Estimates, from a fitted model

Each compound, then its ML-estimated lattice constant a [Angstrom]
CsCo$_{0.05}$Fe$_{2.95}$Se$_{2}$O$_{6}$F$_{6}$ [P-3m1] = 6.61
NbW$_{2}$C$_{2}$ [P4/m] = 4.200
YNi2H2 [P6/mmm] = 4.062
Li$_{8}$N$_{2}$O [I4$_{1}$md] = 4.952
BaRu$_{2}$Ge$_{2}$ [I4/mmm] = 4.421
Eu$_{3}$MoH$_{3}$O$_{6}$ [P6$_{3}$/m] = 7.32
trigonal Al₂NdSi₂ [No. 164] = 4.221
NaPrO2 [R-3m] = 3.809
SrGe2Pt2 [I4/mmm] = 4.397
RbFeAlF$_{6}$ [Fd-3m] = 9.25
Ag$_{3}$HS$_{2}$ [P4$_{1}$32] = 8.85
Ba$_{9}$Cu$_{7}$Br$_{2}$O$_{15}$ [P6/mmm] = 6.33
Tl4PbS3 [I4/mcm] = 8.28
TaTeSe [Im-3m] = 3.616
CrH3C3O6 [P63] = 10.19
Mg0.55Cd0.45O [Fm-3m] = 4.030